| Crystal | Space group | Case | Theory | Remark | Result |
|---|---|---|---|---|---|
| Ba2Li6LaGe4N7 | Pnma | (100) surface | ML-r²SCAN | - | ionization energy 2.89 eV |
| Nb₅Se₄ (110)/LiRhO₂ (0001) interface | - | - | ML-r²SCAN+rVV10 with HSE06 band edges | this method failed a lab check | E_c − E_F at the interface 1.67 eV |
| monolayer PtTe2 on ZrSiSe | - | - | ML-r²SCAN+rVV10 with HSE06 band edges | this method failed a lab check | E_c − E_F at the interface 0.92 eV |
| P63/mmc Ti2AlN(0001) on Pnma YScO3(001) | - | - | ML-r²SCAN+rVV10 with HSE06 band edges | this method failed a lab check | E_c − E_F at the interface 1.75 eV |
| interface of Pb₀.₅Ba₀.₅HfO₃ with CaHfO₃ on a (001) BaHf₀.₂₅Ti₀.₇₅O₃ substrate | - | - | an ML model of a dielectric-dependent hybrid + SOC | this method failed a lab check | barrier height for electrons going from Ba₀.₅Pb₀.₅HfO₃ to CaHfO₃ 1.81 eV |
| Sc₆Mg₅Zn | P1, triclinic | - | ML-r²SCAN | - | intraband plasma frequency 2.64 eV |
| CsNiFeBr₆ | Imma, orthorhombic | - | ML-r²SCAN+U | - | bulk modulus 18.6 GPa |
| Hg₂TiO₄ | P4₁22, tetragonal | O vacancy (Va(O)) diffusion, ion charge: -2, path: the easiest | ML-r²SCAN on a learned potential's paths | - | E_m 0.63 eV |
| InAl4As5 | I-4m2 | at 300 K | ML-r²SCAN+rVV10 | - | lattice thermal conductivity without isotope scattering 26.6 W/(m·K) |
| ThAu₂Ge₂ | I4/mmm, tetragonal | - | ML-HSE | - | predicted energy band gap 0.00 eV |
| Si8H19AlCl2B2 | P21 | - | ML-r²SCAN+rVV10 | - | modulus of elasticity in shear 4.75 GPa |
| GaAs0.5Sb0.5/Al0.0625Ga0.9375Sb on InP(001) | - | - | ML-HSE06 + SOC | this method failed a lab check | barrier height for holes going from GaAs₀.₅Sb₀.₅ to Al₀.₀₆₂₅Ga₀.₉₃₇₅Sb -0.43 eV |